amorphous Si54K33Sc13 oxide by ML-r²SCAN (remark: a learned potential made the glass) => total dielectric constant (electronic + ionic) 6.75
SrTe (space group No. 225), interstitial lithium atom (Li(i)) by ML-r2SCAN+rVV10 with HSE06 band edges (remark: further charges may be stable) => trap level E_t − E_v (+/0) 2.42 eV
Ni2CdO4 (space group No. 88), neutral oxygen monovacancy (V(O)), oxygen chemical potential at its upper limit by ML-r²SCAN => defect formation energy 2.14 eV
H16C14BrN2O3 (space group No. 6) by ML-r2SCAN+rVV10 => predicted band gap 2.06 eV
SrZr0.25Ge0.75O3/LaGa0.5Y0.5O3 on LSAT(001) by an ML model of a dielectric-dependent hybrid + spin-orbit coupling (remark: this method failed a lab check) => conduction band offset of the second layer with respect to the first layer 2.10 eV
Co2ReBe3 (space group No. 12), (100) face by ML-r²SCAN => electron work function 4.75 eV
bcc Au, isolated Ta solute atom by ML-r²SCAN => ΔH_sol (elemental solute reference) 0.51 eV
Au3Cu deposited on AlN(0001) by ML-r²SCAN => interface energy per unit area 1.76 J/m^2
GaAs0.6875Sb0.3125/GaP0.9375Sb0.0625, pseudomorphic on GaAs(001) by ML-HSE06 + spin-orbit coupling (remark: this method failed a lab check) => conduction band offset of the second layer with respect to the first layer 0.00 eV
C18H18N8NiO2 (space group P-1) by ML-r2SCAN+rVV10 => effective mass (holes) 8.5 m_e
Sr3Mg2Ag4 (space group No. 166) by ML-r²SCAN => plasma energy 4.18 eV
Au4BrCl3 (space group No. 35) by ML-r²SCAN => enthalpy of formation -0.26 eV/atom
Ti18Pt5Rh3C16 (space group No. 4), (011) face by ML-r²SCAN => electron work function 4.12 eV
GaAs0.875P0.125/Al0.6875Ga0.3125P, pseudomorphic on Ge(110) by ML-HSE06 + spin-orbit coupling (remark: this method failed a lab check) => valence band offset of the first layer with respect to the second layer 0.71 eV
BaHfSe3 (space group No. 61) by ML-r2SCAN and PBEsol+U => ε_∞ 9.8
Al7Cd9Cu7GeS25 (space group No. 1), T/K = 300 by ML-r2SCAN+rVV10 => isotope-pure lattice thermal conductivity (LTC) 2.77 W/(m·K)